amorphous Ta37Al32Sc31 oxide | ML-HSE06 (remark: a learned potential made the glass) | predicted electronic band gap taking tail states into account 5.01 eV
amorphous Ge11Se84Te5 | ML-HSE06 (remark: a learned potential made the glass) | predicted E_g excluding tail states 2.16 eV
Si18.6Ti9.3Al3.4Sc3.1O65.6 glass | ML-r2SCAN (remark: a learned potential made the glass) | predicted electronic band gap taking tail states into account 3.24 eV
SiAsTeSeS glass (atomic ratio Si:As:Te:Se:S = 22:12:30:8:28) | ML-r²SCAN+D3 (remark: a learned potential made the glass) | predicted E_g excluding tail states 1.64 eV